Rough figures, taken from calculations and perturbed at random.

The approximate PBE0 data give the (0/−) acceptor level above the valence band for Al on Zr's site next to Ta on Zr's site in monoclinic ZrO2 (P21/c) as 5.4 eV.
For vacancy-mediated silicon diffusion on the nickel sublattice in nickel, the single-vacancy formation energy at the approximate r²SCAN level of theory is about 1.9 eV.
If approximate r²SCAN is used for hydrogen in nickel at 550 K, the resulting most negative segregation energy is -0.06 eV.
The approximate HSE06 number for the (+/0) donor level above the valence band of the (Na_i–B_Si) defect complex in α-quartz silica (P3221, #154) is 1.10 eV.
At the approximate r²SCAN level, the metastable (4+/3+) transition level above the valence band for C on Ga's site next to a vacancy of N in wurtzite GaN (P63mc) (remark: C_Ga–v_N can rearrange into a lower defect) is 0.0 eV.
If approximate r²SCAN is used for the interface between AlAs and the GaAs(001) substrate, the resulting CBO (AlAs relative to GaAs) is 0.37 eV.
The approximate r²SCAN prediction for the single-vacancy formation energy of Pd migration by the vacancy mechanism in Mo (Im-3m, bcc, on Mo's site, paired with a vacancy of Mo) is 2.8 eV.
Property: 2D migration barrier in the (0 0 1) plane; system: magnesium hopping between interstitial positions in zinc oxide (q=+2); approximate r²SCAN value: about 0.7 eV.
As for the (Sn_Hf–Mg_Hf) defect complex in monoclinic hafnia, the (2−/4−) transition level above the valence band with approximate r²SCAN comes out at about 3.60 eV.
For reference, the approximate HSE06 (2+/0) transition level above the valence band for the (H_i–v_P) defect complex in gallium phosphide (remark: v_P–H_i can rearrange into a lower defect) is about 0.97 eV.
